Estimates only: a machine-learned model predicted what each named method would give, and no value below is a calculation or measurement. Some random noise has been added.

The relaxed separation work obtained with ML-r2SCAN+rVV10 for a film of CuPd (110) on MgF2 (101) (rutile structure) with N at a dose of 3.9e14 cm^-2 at the interface (remark: this method failed a lab check: a work of adhesion's change between two substrates) is 0.3 J m⁻².
The ML-DFT (r2SCAN) value of the separation energy per unit area (after relaxation, impurity kept on the side that minimizes the energy) for the Ga (010)/NiSi2 (110) (fluorite structure) interface after the addition of 5.9e14 O atoms per square centimetre (remark: not checked against measurements) is 0.9 J m⁻².
The ML-r2SCAN+rVV10 data give the relaxed interfacial work of separation for Nb (110) on YF3 (010) (β-YF3 structure) with a sheet density of 4.8e14 S atoms per cm² trapped beneath the film (remark: this method failed a lab check: a work of adhesion's change between two substrates) as about 0.4 J m⁻².
[ML-DFT (r2SCAN)] The relaxed separation work for In (101) on LaGaO3 (120) (orthorhombic perovskite structure) with B at 2/3 monolayer coverage trapped beneath the film (remark: not checked against measurements) is 0.5 J m⁻².
This section concerns Pd (111) deposited over Ti at a coverage of 0.19 ML on ZrO2 (210) (polar orthorhombic hafnia structure) (remark: this method failed a lab check: a work of adhesion's change between two substrates), whose relaxed separation work in ML-r2SCAN+rVV10 is 2.3 J m⁻².
For the interface between Rh (001) and LaPO4 (010) (monazite structure) containing 7.0 atoms/nm² of S (remark: this method failed a lab check: a work of adhesion's change between two substrates), we find the ML-r2SCAN+rVV10 relaxed film-substrate work of separation to be 0.5 J m⁻².
Using ML-DFT (r2SCAN), we find that the relaxed separation work (lower of the values for leaving the impurity on the film or on the substrate) for LaInO3 (100) (orthorhombic perovskite structure) covered first with 6.4 C atoms per square nanometre and then with Ni (111) (remark: not checked against measurements) is 1.19 J m⁻².
System: K (110) on YB6 (111) (calcium hexaboride structure) with 4.50 ML of S where the two meet (remark: this method has passed no lab check, and failed one on pairs that react); functional: ML-r2SCAN+rVV10; relaxed interfacial work of separation: 0.8 J m⁻².
If ML-DFT (r2SCAN) is used for an overlayer of Ir (111) on Pd2Si (0001) (Fe2P structure) with C at a dose of 8.3e14 cm^-2 at the buried interface (remark: not checked against measurements), the resulting film-substrate work of separation (including relaxation, with the impurity remaining on the surface where it is more stable) is about 2.1 J m⁻².
As for the Pt3Sn (111)/V-terminated VB2 (0001) (aluminium diboride structure) interface after the addition of B at an areal density of 14.0 nm^-2 (remark: not checked against measurements), the relaxed separation work with ML-DFT (r2SCAN) comes out at about 3.46 J m⁻².
What does ML-r2SCAN+rVV10 give for the relaxed work of adhesion of Nb (110) deposited over Cr at 3.5 atoms per nm² on HfO2 (210) (polar orthorhombic hafnia structure) (remark: this method failed a lab check: a work of adhesion's change between two substrates)? 2.17 J m⁻².
Our ML-r2SCAN+rVV10 estimate of the work of separation (relaxed, with the impurity staying on whichever surface gives the lower energy) for the interface between NiAl (110) and Sc-terminated ScB2 (11-21) (aluminium diboride structure) containing Ti at an areal density of 8.4 nm^-2 (remark: this method has passed no lab check, and failed one on pairs that react) is 3.6 J m⁻².
